B2Ag6Zn3Si2 (P-43m) was studied in ML-r²SCAN, quasi-harmonic to first order, where its average linear CTE at 300 K (r2SCAN) equals 18 ppm/°C.
Y7Al6W8C7 (C2/c) was studied in ML-DFT (r2SCAN), where its average linear thermal expansion coefficient at 300 K equals 7 ppm/°C.
NiHg (Pmma, orthorhombic) was studied in ML-r²SCAN, quasi-harmonic to first order, where its average linear CTE at 300 K (r2SCAN) equals 20 ppm/°C.
Within ML-DFT (r2SCAN), In3LaN4 (Cm) is found to have an average linear thermal expansion coefficient at 300 K of 4 ppm/°C.